Machine-learning estimates for known or invented materials (not first-principles results).

| formula | space group | functional | E$_{surf}$ [J/m2] |
|---|---|---|---|
| PbZnP$_{2}$O$_{7}$ (010) surface | #14 | ML-r2SCAN meta-GGA | 0.52 |
| CrHf$_{2}$NbO$_{8}$ (102) surface | #121 | ML-DFT (PBEsol) | 1.28 |
| Ag$_{4}$Cd$_{4}$Ga$_{3}$AlTe$_{6}$Se$_{6}$ (1$\bar{1}$1) surface | #1 | ML-r2SCAN meta-GGA | 0.32 |
| P$_{3}$SiSe$_{6}$ (11$\bar{2}$3) surface | #146 | ML-r²SCAN+rVV10 | 0.21 |